Surrogate-model predictions

ML-HSE06 predicts that Mo_i [+1] in InGaAs2 in P-4m2 (ordered zinc-blende) has a migration enthalpy of 0.83 eV.
ML-HSE06 gives the F-on-C substitution next to Cu at an interstitial site in diamond (C) (remark: shallow levels aren't counted) a ε(-1/-2) referenced to the valence band edge of 4.7 eV.